Estimated by a model fitted to DFT

With ML-predicted HSE06, we obtain for Be_int in the +2 charge state in AlAs (F-43m) (zinc-blende) a diffusion barrier of 0.48 eV. With surrogate HSE06, we obtain for Mo on La's site next to Sn on La's site in rhombohedral LaAlO3 (remark: shallow levels aren't counted) a ε(+2/+1) referenced to the valence band edge of 3.38 eV. With ML-HSE06, we obtain for Si in place of one C atom beside Sb substituting for C in diamond (C) (remark: shallow levels aren't counted) a transition level above valence band (+2/+1) of 0.03 eV. Calculations on a complex of an interstitial N atom and the Ni interstitial at nearest-neighbour separation in silicon with estimated HSE06 (remark: shallow levels aren't counted) yield a ε(+1/0) referenced to the valence band edge of 0.5 eV. With ML-HSE06, we obtain for Mg replacing a Ga atom paired with substitutional Zr on the Ga sublattice in wurtzite GaN (P63mc) a fixed-charge binding energy for Mg_Ga(-1) + Zr_Ga(+1) → Mg_Ga–Zr_Ga(0) of 0.54 eV. With ML-estimated HSE06, we obtain for Na on B's site next to Ta on B's site in cubic BN a binding energy of the pair in charge state -2 of 0.91 eV. With ML-HSE06, we obtain for C on F's site next to interstitial Cl in fluorite CaF2 (remark: shallow levels aren't counted) a transition level for 0/-1 relative to the VBM of 5.84 eV. Calculations on the Ni_Al-Co_i complex in 2H-AlN with surrogate HSE06 yield an energy gain upon Ni_Al(-1) + Co_i(0) → Ni_Al–Co_i(-1) of 1.42 eV.